Rough figures, taken from calculations and perturbed at random.

As for Zr migration by the interstitial mechanism in HfSiO4 (I41/amd, zircon-type, charge +4), the migration barrier height along [0 0 1] with approximate HSE06 comes out at 1.6 eV.
The approximate r2SCAN prediction for the migration energy (E$_m$) for three-dimensional transport of interstitial N diffusion in hcp titanium is 2.59 eV.
The entry for interstitial Mg diffusion in wurtzite gallium(III) nitride (+2 charge state) records the approximate HSE06 migration energy (E$_m$) for three-dimensional transport as about 2.0 eV.
For interstitial La diffusion in bulk 2H-tungsten diselenide (+3 charge state) (remark: r2SCAN's barrier changed by -0.38 eV from the smaller supercell to the larger, so it may not be converged in the cell's size), approximate r2SCAN gives the migration barrier within the (0 0 1) plane as about 1.63 eV.
Here the migration barrier within the (0 0 1) plane for Sn migration by the interstitial mechanism in InGaAs2 (P-4m2, ordered zinc-blende, charge +2) (remark: In r2SCAN a form with the displaced host atom further from the guest, or the host further rearranged, lies up to 0.1 eV below the lowest compact form) is given by approximate HSE06 as 0.51 eV.
In approximate HSE06, the migration energy (E$_m$) for three-dimensional transport associated with interstitial Cr diffusion in bixbyite scandia (+3 charge state, unpaired electrons: 3) (remark: r2SCAN's barrier changed by -0.40 eV from the smaller supercell to the larger, so it may not be converged in the cell's size) is about 2.06 eV.
The approximate HSE06 functional places the migration energy (E$_m$) for three-dimensional transport for interstitial Cl diffusion in bixbyite scandia (+1 charge state) at about 1.80 eV.
Checked the approximate r2SCAN migration energy (E$_m$) for three-dimensional transport for interstitial K diffusion in cuprite copper(I) oxide (+1 charge state) and got about 0.4 eV.
